| Crystal | Space group | System | Method | Remark | Result |
|---|---|---|---|---|---|
| hexagonal scandium niobium oxide ScNb₃O₆ | P6₃22 | - | ML-r2SCANh | - | ε_s 14.1 |
| orthorhombic lanthanum gallium oxide La₄Ga₆O₁₅ | Ima2 | - | ML-r2SCAN meta-GGA | - | K_0 125 GPa |
| tetragonal ordered Zr₀.₇₅Ti₀.₂₅O₂ | I-42m | paired Zr-on-Ti and Ti-on-Zr antisites, charge: 0 | ML-r2SCAN meta-GGA | - | formation energy of a close antisite pair 0.60 eV |
| LaGa₂ on top of Si(111) | - | - | ML-r2SCAN meta-GGA | - | areal energy density of the interface 0.48 J/m2 |
| BaTiO₃/NaSbTe₃, pseudomorphic on SrTiO₃(001) | - | - | an ML model of a dielectric-dependent hybrid with spin–orbit coupling | this method failed a lab check | ΔE_c (second layer relative to the first layer) 0.00 eV |
| hexagonal zinc scandium nitride Zn₃ScN₃ | P6₃/mmc | - | ML-r2SCAN meta-GGA | - | elastic shear modulus 91 GPa |
| tetragonal lanthanum ruthenium phosphide LaRu₄P₄ | P4/mmm | - | ML-r2SCAN meta-GGA | - | K_0 140 GPa |
| AuSb2 on diamond(111) | - | - | ML-r2SCAN with HSE06 band edges | this method failed a lab check | Schottky barrier height for electrons 4.05 eV |
| BaSnO₃(110) covered by TiPtGe(110), fit 2 | - | - | ML-r2SCAN+rVV10 with HSE06 band edges | - | ΔE_v (film relative to the substrate) 2.79 eV |
| a-Te-Sb-As-S (23 at.% Sb, 21 at.% As and 10 at.% S, balance Te) | - | - | ML-r2SCAN+rVV10 | a learned potential made the glass | mass density 5.42 g/cm³ |
| rhombohedral Mg-Al-Pd-V compound MgAlPdV | R3m | - | ML-r2SCAN meta-GGA | - | ΔH_f -0.38 eV per atom |
| orthorhombic Ti-Mo-Bi compound TiMoBi | Cmcm | - | ML-r2SCAN+rVV10 | - | K_0 69 GPa |
| monoclinic barium magnesium oxide BaMg₃O₄ | P2/m | - | ML-r2SCAN meta-GGA | - | ε_s 15.8 |
| Rh₃Au on amorphous ZrO₂, interfacial oxygen 2 nm⁻² | - | - | ML-r2SCAN meta-GGA | a learned potential made the glass | unrelaxed W_sep 1.83 J/m2 |
| Ta(110) on top of SnO2-terminated BaSnO₃(001) (cubic perovskite structure) | - | - | ML-r2SCAN+rVV10 | this method failed a lab check | ideal work of separation 3.38 J/m2 |
| PbBrF(001) covered by InTaO₄(110) | - | - | ML-r2SCAN+rVV10 with HSE06 band edges | - | ΔE_v (film relative to the substrate) -0.66 eV |